Machine-learning estimates, not calculations

We ran ML-predicted r2SCAN on Fe on the Si site paired with a Si vacancy in C54 TiSi2 and found that its diffusion barrier is 1.3 eV. When interstitially diffusing Sb with charge +3 in TiO2 (I41/amd) (anatase) is calculated with ML-estimated HSE06, the hopping barrier for long-range diffusion is 1.53 eV. When the Li_Si-F_i pair in 3C-SiC is calculated with ML-predicted HSE06, the binding energy of the complex formed via Li_Si(0) + F_i(+1) → Li_Si–F_i(+1) is 2.34 eV. When interstitial Zr diffusion in ZnSe (F-43m) (zinc-blende, charge +2) is calculated with ML-predicted r2SCAN, the hopping barrier for long-range diffusion is 1.36 eV. We ran ML-estimated r2SCAN on the O interstitial [+2] in C (diamond-cubic) and found that its migration barrier is 3.94 eV. We ran ML-predicted HSE06 on In on Y's site next to Si on Y's site in bixbyite Y2O3 and found that its E_B (neutral) is 0.38 eV. We ran ML-estimated r2SCAN on migration of interstitial Cu in ZrO2 (P21/c) (monoclinic, charge 0) and found that its energy barrier for diffusion (excluding formation) is 1.88 eV. When the C_Ga-Mo_Ga pair in wurtzite GaN (P63mc) is calculated with surrogate HSE06 (remark: shallow levels aren't counted), the transition level below conduction band (+4/+3) is 2.7 eV. We ran ML-HSE06 on a complex of the Li interstitial and N occupying one Si site at nearest-neighbour separation in diamond cubic Si (Fd-3m) (remark: shallow levels aren't counted) and found that its (+1/0) level measured from the valence band maximum is 0.01 eV. We ran ML-HSE06 on the In_Ge-Zn_Ge pair in rutile GeO2 (remark: shallow levels aren't counted) and found that its +1/0 level relative to the VBM is 0.12 eV. We ran ML-predicted HSE06 on the 1NN complex of a vacant O site with interstitial Li in β-Ga2O3 and found that its binding energy (attraction positive) for v_O(0) + Li_i(+1) → v_O–Li_i(+1) is 0.17 eV. When Ge substituting for Si and the As-on-O substitution side by side in zircon, ZrSiO4 is calculated with surrogate HSE06 (remark: shallow levels aren't counted), the ε(+1/0) referenced to the valence band edge is 2.65 eV.